Output of a DFT surrogate for materials that may not exist.

We ran ML-DFT (r2SCAN) on CsInH2P2O8 (space group P-1) and found that its T_D is 366 K.
When CuPt4La (space group P-6m2) is calculated with ML-DFT (r2SCAN), the T_D is 272 K.
We ran ML-DFT (r2SCAN) on GaPtV2 (space group P4/mmm) and found that its T_D is 317 K.
We ran ML-DFT (r2SCAN) on TiCo6Si4 (space group P-6m2) and found that its T_D is 590 K.